- glassy LaYBON (23.8 at.% La, 11 at.% Y, 9.3 at.% B, 35.2 at.% O and 20.7 at.% N): ML-r2SCAN+rVV10 (remark: a learned potential made the glass) mass density 5.54 g/cm³
- WRhPt2 in No. 59: ML-DFT (r2SCAN) ħω_p 4.11 eV
- AlTi2SbO8 in No. 71, (011) face: ML-DFT (r2SCAN) surface energy 1.04 J/m²
- InVO4 in Cmcm, Mg on In's site: ML-DD-RSH-CAM (remark: further charges may be stable) (0/-) CTL above the VBM 1.74 eV